ML estimates for real and hypothetical materials.

hexagonal Rb3NaCl2O9 in #194 was studied in ML-DFT (r2SCAN), where its estimated bandgap energy equals 4.85 eV.
Fm-3m SrO(100) on F-43m AlP(110) was studied in ML-r2SCAN+rVV10 with HSE06 band edges, where its valence band step from AlP to SrO equals -1.49 eV.
CuTe(001) [Pmmn] on InGaO3(10-12) [P63/mmc] was studied in ML-r2SCAN+rVV10 with HSE06 band edges (remark: this method failed a lab check), where its φBn equals -0.06 eV.
Within ML-DFT (r2SCAN), the amorphous SiO2/HfO2 interface with 3.6×10¹⁴ molybdenum atoms per cm² added as an oxide layer (remark: a learned potential made the glass; this method failed a lab check; the HfO2 is largely crystalline) is found to have a ΔVt of -0.245 V.
Within ML-r2SCAN+rVV10, orthorhombic In2Ga4O9 in #62 is found to have a K0 of 182 GPa.
orthorhombic K7Sr12O16 in #35 was studied in ML-DFT (r2SCAN), where its direction-averaged phonon thermal conductivity of the isotopically pure crystal at 300 K from the Boltzmann transport equation with r2SCAN equals 2.17 W/mK.
P41212 SiO2(001) on P213 ZrOS(110) was studied in ML-r2SCAN+rVV10 with HSE06 band edges, where its valence band step from ZrOS to SiO2 equals -2.25 eV.
Within ML-r2SCAN+rVV10, RbTbSe2(0001) [R-3m] on MoS2(0001) [R3m] (remark: this method failed a lab check) is found to have a W_sep of 0.28 J/m^2.
The (110) surface of MgNd4O7 in Cmcm was studied in ML-r2SCAN+rVV10 (remark: 4f levels left out), where its valence band maximum below the vacuum level equals 5.02 eV.
rhombohedral AlGeTe3(0001) surface in #148 was studied in an ML model of the study of adsorption in HSE06 (starting from r2SCAN's structures), where its ΔE_ads(CO) at the HSE06 level equals -0.06 eV.
monoclinic Ge5O6(1 0 0) surface in #14 was studied in ML-r2SCAN+rVV10, where its surface energy σ equals 0.22 J/m^2.
Within ML-r2SCAN+rVV10, PdCu3(111) [Pm-3m] on CeO2(111) [Fm-3m] (remark: this method failed a lab check) is found to have a W_sep of 1.35 J/m^2.
BaRa2Sr3Al3F21 in Pc (at 300 K) was studied in ML-r2SCAN+U, where its isotopically pure lattice thermal conductivity equals 0.85 W/mK.
a stack with a mixed oxide of zirconium (75%) and phosphorus (25%) between amorphous SiO2 and amorphous HfO2 was studied in ML-DFT (r2SCAN) (remark: a learned potential made the glass; this method failed a lab check; the HfO2 is largely crystalline), where its ΔVt equals -0.179 V.
Within ML-r2SCAN+rVV10, amorphous Si44Ga26Mg20W10 oxide (remark: a learned potential made the glass) is found to have a ΔEf of -2.62 eV/atom.
Within ML-DFT (r2SCAN), hexagonal NaBeAs in #194 (evaluated at temperature T = 300 K) is found to have an isotopically pure lattice thermal conductivity of 11.2 W/mK.